Machine-learning estimates, not calculations

Compound, Case, Functional, Kinetic barrier to long-range diffusion [eV]
3C-SiC, vacancy-mediated Re_Si (V_Si partner) in charge state 0, surrogate HSE06, 4.86